A fitted model's guesses for possibly hypothetical materials (not calculations)

ML-r²SCAN+rVV10 with HSE06 band edges gives the Te$_{Sb}$ defect in AuCa$_2$Sb (Fm$\bar{3}$m) (remark: further charges may be stable) a (+/0) donor level above the valence band of 0.31 eV.